Surrogate-model predictions for possibly hypothetical materials (not calculations).

LiLa2TcO6 (P21/c); ML-HSE06; predicted band gap Eg 1.56 eV
N5 P1 Si2 Zn1 (#4); ML-HSE06; predicted band gap Eg 4.82 eV
Ga4 Mo1 O12 Te1 (#13); ML-HSE06; predicted band gap Eg 3.33 eV
Mo6 Na9 O24 Sc1 (#148); ML-HSE06; predicted band gap Eg 5.68 eV
Zn2Sc2Te5 (I-4m2); ML-HSE06; predicted band gap Eg 0.93 eV
H1 Nb1 Se1 Te1 (#160); ML-HSE06; predicted band gap Eg 1.69 eV
Cs1 Ho1 S3 Zn1 (#63); ML-HSE06 (remark: 4f levels left out); predicted band gap Eg 3.69 eV
Rb2ZrSe2S (R3); ML-DD-RSH-CAM with spin-orbit coupling; predicted band gap Eg 3.20 eV